Estimates, from a fitted model

Columns: ML-estimated energy gap [electron volts]; ML-estimated Young's modulus [GPa]; ML-estimated volume per atom [Å³]; ML-estimated shear modulus G [gigapascals]
TmCuSeO (P4/nmm) 2.49 100 16.0 39.8
gold iodide AuI3 (R-3, rhombohedral) 0.95 18.2 38 6.8
Ho3Fe7AgBi3O20 1.95 156 12.0 60
Li0.8Zn0.2Ge1.75Ga0.25N3 3.57 210 11.4 87
TmIn3S6 1.26 72 22 27.9
SiS1.9Te0.1 3.11 23.3 25 9.2
cesium indium bromide Cs3In2Br9 3.54 16.0 36 6.2
Na2Ca0.25Co0.75V4O12 1.82 67 13.4 26.9